Rough figures, taken from calculations and perturbed at random.

Within approximate r²SCAN, the binding energy E_b (positive if bound) for Ge_Si (q = 0) + Ge_Si (q = 0) → (Ge_Si–Ge_Si) (q = 0) for a nearest-neighbor Ge_Si–Ge_Si pair in 4H-silicon carbide (P63mc, No. 186) comes to about 0.2 eV.
The entry for substitutional Se on Ge or Si sites at the Si0.5Ge0.5/Si(001) interface (1.69 x 10^14 cm^-2) (remark: the alloy is an ordered stand-in) records the approximate HSE interface segregation energy with respect to a bulk-like site in Si0.5Ge0.5 as -0.1 eV.
What does approximate HSE give for the binding energy E_b (positive if bound) for neutral pair from neutral constituents of a nearest-neighbor Sc_Ga–F_i pair in wurtzite gallium nitride (P63mc, No. 186) (remark: Sc_Ga–F_i can rearrange into a lower defect; F_i can rearrange into a lower defect)? 0.8 eV.
The short answer is that the approximate r²SCAN (−2/−3) defect level above the top of the valence band for interstitial C next to interstitial F in 4H-SiC (P63mc) is about 2.50 eV.
In this work, the migration barrier in all three dimensions for Ge_i diffusion in zincblende zinc selenide (net charge 0) at the approximate r²SCAN level is 0.1 eV.
[approximate r²SCAN] The E_form(vacancy) for Zn migration by the vacancy mechanism in Ni (Fm-3m, fcc, on Ni's site, paired with a vacancy of Ni) is about 0.59 eV.
At the approximate HSE level, the binding energy E_b (positive if bound) for neutral pair from neutral constituents for a nearest-neighbor F_O–V_Hf pair in hafnium oxide (Pca21, No. 29) (remark: the host may rearrange around F_O–v_Hf(0); F_O–v_Hf can rearrange into a lower defect; v_Hf(0) can rearrange into a lower defect; the host may rearrange around v_Hf(0); v_Hf can rearrange into a lower defect) is 5.84 eV.
Within approximate r2SCAN+rVV10 with HSE06 band edges, the conduction-band offset (GaP minus TlCl) for GaP(110) deposited on TlCl(110) comes to about 1.3 eV.
As for S_i diffusion in zincblende aluminum arsenide (net charge 0), the migration barrier in all three dimensions with approximate r²SCAN comes out at 0.8 eV.
The approximate r2SCAN+rVV10 with HSE06 band edges number for the conduction-band offset (LaOBr minus MoSi2N4) of monolayer LaOBr stacked on monolayer MoSi2N4 is about 1.26 eV.
According to approximate HSE, the binding energy E_b (positive if bound) for neutral pair from neutral constituents for a nearest-neighbor O_i–O_i pair in hafnium oxide (Pca21, No. 29) equals about 0.75 eV.
[approximate HSE] The metastable (−2/−3) defect level below the bottom of the conduction band for a nearest-neighbor N_O–V_La pair in rhombohedral perovskite lanthanum aluminate is about 3.2 eV.
The approximate r2SCAN+rVV10 with HSE06 band edges data give the valence-band offset (WSeS minus BiTeBr) for monolayer BiTeBr stacked on monolayer WSeS (remark: this method failed a lab check: barrier for holes) as 1.13 eV.
Modelling a nearest-neighbor Ge_Al–Si_Al pair in 2H-aluminum nitride with approximate PBE0, one finds that the (0/−2) defect level above the top of the valence band is about 5.90 eV.
Our approximate HSE estimate of the binding energy E_b (positive if bound) for neutral pair from neutral constituents for Hf on Si's site next to Zr on Si's site in α-quartz SiO2 (P3221) is 0.08 eV.
